Estimates for ideal, clean interfaces

AgMg(110) bonded to MoO2(100) (tugarinovite structure) by surrogate r2SCAN+rVV10 (remark: this method has passed no lab check, and failed one on pairs that react) → ideal work of separation 1.75 J/m²
hexagonal Ti(0001)/cubic TiRu(100) interface by surrogate r2SCAN+rVV10 → ideal work of separation 5.9 J/m²
orthorhombic BaPdS2(110)/hexagonal Si3N4(11-20) interface by surrogate r2SCAN+rVV10 → ideal work of separation 1.3 J/m²
cubic Cu(111)/hexagonal InGaO3(10-10) interface by surrogate r2SCAN+rVV10 (remark: this method failed a lab check: work of separation) → ideal work of separation 1.22 J/m²